A fitted model's guesses for possibly hypothetical materials (not first-principles results).

amorphous Bi83Mg17 oxide / ML-r²SCAN+rVV10 (remark: a learned potential made the glass) / elastic modulus: 45.4 GPa
a-Nb₄₀Te₆₀ (density 2.607 g/cm³) / ML-r²SCAN+rVV10 (remark: a learned potential made the glass) / elastic modulus: 56 GPa
Co₈₇B₁₀Ta₃ amorphous alloy / ML-DFT-r2SCAN (remark: a learned potential made the glass; the modulus is about 15% above a fully relaxed glass's) / elastic modulus: 165 GPa
a-HfO₂-Y₂O₃-SiO₂ (molar ratio 59.6:17:23.4) / ML-r²SCAN+rVV10 (remark: a learned potential made the glass) / elastic modulus: 121 GPa
amorphous Si13Se52S35 / ML-r²SCAN+rVV10 (remark: a learned potential made the glass) / elastic modulus: 10.7 GPa
amorphous Si35B34Fe31 oxide / ML-r²SCAN+rVV10 (remark: a learned potential made the glass) / elastic modulus: 49.8 GPa
amorphous Sb29As8Te63 / ML-r²SCAN+rVV10 (remark: a learned potential made the glass) / elastic modulus: 20.7 GPa
a-Al₂O₃-Ga₂O₃ (molar ratio 64:36) / ML-r²SCAN+rVV10 (remark: a learned potential made the glass) / elastic modulus: 143 GPa
a-Nb₆₀Se₂₃P₁₇ / ML-r²SCAN+rVV10 (remark: a learned potential made the glass) / elastic modulus: 124 GPa
amorphous Si68La26B6 oxynitride with 20% N / ML-r²SCAN+rVV10 (remark: a learned potential made the glass) / elastic modulus: 85 GPa
amorphous Si78Sr22 oxide / ML-r²SCAN+rVV10 (remark: a learned potential made the glass) / elastic modulus: 62 GPa
amorphous Ta53Ni29Si18 oxide / ML-r²SCAN+rVV10 (remark: a learned potential made the glass) / elastic modulus: 89 GPa
a-GeO₂-WO₃-ZnO-Ga₂O₃ (molar ratio 40.2:28.3:22.8:8.7) / ML-r²SCAN+rVV10 (remark: a learned potential made the glass) / elastic modulus: 51.6 GPa
amorphous La70B30 oxide / ML-r²SCAN+rVV10 (remark: a learned potential made the glass) / elastic modulus: 75 GPa
a-HfO₂-Nb₂O₅-WO₃ (molar ratio 68.3:24.2:7.5) / ML-r²SCAN+rVV10 (remark: a learned potential made the glass) / elastic modulus: 101 GPa
a-Si₀.₈₅Y₀.₁₅O₀.₇₅N₀.₇₈ / ML-r²SCAN+rVV10 (remark: a learned potential made the glass) / elastic modulus: 150 GPa